Task: estimate the ML-r²SCAN shifted to the HSE06 gap result for Ba3Ca3C6Se2 (Cc).
Answer: index of refraction at 589 nm 2.60

Q: What does ML-r²SCAN+U shifted to the HSE06 gap give for LaMn9Zn7Si14O47 (#2)?
A: The index of refraction at 589 nm is 1.78.